Estimated by a model fitted to DFT

According to surrogate r2SCAN+rVV10, the hexagonal PtSn(10-10)/FeB-type ZrGe(110) interface has a work of interfacial separation of 2.08 J/m2. At the surrogate r2SCAN+rVV10 level, TiAl-terminated Ti3AlN(001) (antiperovskite structure) covered by Ru(0001) (remark: this method has passed no lab check, and failed one on pairs that react) shows a work of separation (WoS) of 4.7 J/m2.